Machine-learned estimates follow: all values approximate what the named method would give, and none is a calculation or measurement. Some random noise has been added.

The short answer is that the surrogate r2SCAN+rVV10 impurity-modified work of separation for Pt(111) bonded to B-ended ReB2(0001) (rhenium diboride structure) with H at a dose of 5.9e14 cm^-2 in between (remark: this method has passed no lab check, and failed one on pairs that react) is 3.0 J/m².
The entry for Cu(111) on BaO-ended cubic perovskite-type BaZrO3(001) with B at 1/4 monolayer coverage where the two meet (remark: not checked against measurements) records the surrogate r2SCAN separation energy per unit area (after relaxation, impurity kept on the side that minimizes the energy) as 1.9 J/m2.
Entry for the nearest-neighbour pair of Cd substituting for Si and P at a site normally held by Si in SiGe, ordered as zinc blende (the real alloy is random): surrogate HSE06 association energy (energy released on pairing, with all species neutral) = 1.4 eV.
Surrogate HSE06 trapping energy (energy released when the neutral cluster binds one more neutral interstitial) for a vacant site bordered by two Mg in substitutional positions in Ge (Fd-3m) with the vanadium interstitial attached: about 2.5 eV.
For the nearest-neighbour pair of Si occupying one O site and S substituting for O in monoclinic ZrO2, surrogate HSE06 gives the pair binding strength (energy by which the neutral pair lies below its separate neutral constituents) as -0.1 eV.
